Estimates for ideal, clean interfaces

With surrogate r²SCAN+rVV10, we obtain for Pt(100)/Nb₅Se₄(100) a work of separation per unit area of 2.41 J m⁻².

Calculations on P4/mmm TaRu(101) on P63/mmc Er(10-10) with surrogate r²SCAN+rVV10 yield a work of separation per unit area of 3.41 J m⁻².

With surrogate r²SCAN+rVV10, we obtain for HfIr₃(100)/Pd₄Se(001) a work of separation per unit area of 4.7 J m⁻².

With surrogate r²SCAN+rVV10, we obtain for K₂SO₄(001)/MgF₂(100) a work of separation per unit area of 0.41 J m⁻².

Calculations on KPrO₂(101̄4)/Te(101̄0) with surrogate r²SCAN+rVV10 yield a work of separation per unit area of 0.5 J m⁻².

Calculations on Rh₂P(110)/Cu₃TaSe₄(110) with surrogate r²SCAN+rVV10 (remark: this method failed a lab check: work of separation) yield a work of separation per unit area of 1.22 J m⁻².

With surrogate r²SCAN+rVV10, we obtain for TiRu(100)/B₂O₃(011̄1) (remark: this method failed a lab check: work of separation) a work of separation per unit area of 1.45 J m⁻².

Calculations on Ge(110)/BeTe(110) with surrogate r²SCAN+rVV10 yield a work of separation per unit area of 1.59 J m⁻².

With surrogate r²SCAN+rVV10, we obtain for NbPd₃(001)/Cu₂ZnGeSe₄(101) (remark: this method failed a lab check: work of separation) a work of separation per unit area of 2.68 J m⁻².

Calculations on PdCu₃(110)/YRh₂(100) with surrogate r²SCAN+rVV10 yield a work of separation per unit area of 3.32 J m⁻².

Calculations on Ag₃Sn(001)/HfB₂(101̄1) with surrogate r²SCAN+rVV10 yield a work of separation per unit area of 2.08 J m⁻².

With surrogate r²SCAN+rVV10, we obtain for NbIr(110)/HfC(100) a work of separation per unit area of 3.47 J m⁻².